Estimated by a model fitted to DFT

Crystal, Functional, Remark, Ideal work of separation [J/m2]
MnAs (10-10) on top of AuZn (110), estimated r²SCAN+rVV10, -, 1.42
Fd-3m LaNi2(111) on Pnma YAlO3(110), estimated r²SCAN+rVV10, this method failed a lab check: work of separation, 2.1
As (0001) on top of Na2O (111), estimated r²SCAN+rVV10, this method failed a lab check: work of separation, 0.41
P-421c Pd4S(110) on Pm-3m VTc(111), estimated r²SCAN+rVV10, -, 4.54